Rough figures, taken from calculations and perturbed at random

formula  symmetry  system  functional  remark  result
elemental silicon  -  (Te_Si–F_i) defect complex  approximate HSE06  -  binding energy for neutral pair from neutral constituents (positive = bound) 1.88 eV
monoclinic hafnium(IV) oxide  P21/c  (F_O–Si_Hf) defect complex  approximate HSE06  some electrons of Si_Hf(-2) may be the host's own  binding energy for F_O[+] + Si_Hf[2-] -> (F_O-Si_Hf)[-] (positive = bound) 0.78 eV
beta-gallium sesquioxide  C2/m  (Ca_Ga–Cl_O) defect complex  approximate HSE06  -  binding energy for Ca_Ga[0] + Cl_O[+] -> (Ca_Ga-Cl_O)[+] (positive = bound) -0.27 eV
4H-SiC  P63mc  F on C's site next to a vacancy of Si  approximate HSE06  v_Si can rearrange into a lower defect  binding energy for F_C[0] + V_Si[3-] -> (F_C-V_Si)[3-] (positive = bound) 4.25 eV